Learned estimates of DFT results for real and hypothetical materials

We ran ML-r2SCAN+rVV10 with HSE06 band edges on a VS2 contact to monolayer WSe2 (remark: this method failed a lab check) and found that its electron barrier is 1.75 eV.
When the orthorhombic Cu3Ge (001)/orthorhombic SrZrO3 (001) interface is calculated with ML-r2SCAN+rVV10 with HSE06 band edges (remark: this method failed a lab check), the electron barrier is 1.61 eV.
We ran ML-r2SCAN with hybrid band edges on the interface between a-Dy0.9Nb0.1O1.6 and 4H-SiC (remark: a learned potential made the glass; this method failed a lab check; 4f levels left out) and found that its electron barrier is -0.11 eV.
When orthorhombic Y2MgAl2Ga2Cu3 (space group No. 35) is calculated with ML-DFT-r2SCAN, the formation energy is -0.44 eV per atom.
We ran ML-DFT-r2SCAN on rhombohedral Ca3Rh2(10-11) surface (space group No. 148) and found that its work function is 2.78 eV.
We ran ML-DFT-r2SCAN on rhombohedral Zr3C (space group No. 166) and found that its phonon-limited resistivity at 300 K is 63 μΩ cm.
We ran ML-r2SCAN with HSE06 band edges on a Ge_B center in rhombohedral Sr7Zr(BO3)6 (space group No. 148) (remark: further charges may be stable) and found that its transition level above valence band (0/-1) is 3.29 eV.
When Fm-3m Rh(110) on Pmn21 Cu2HgSiSe4(110) is calculated with ML-r2SCAN+rVV10 with HSE06 band edges (remark: this method failed a lab check), the electron barrier is 0.27 eV.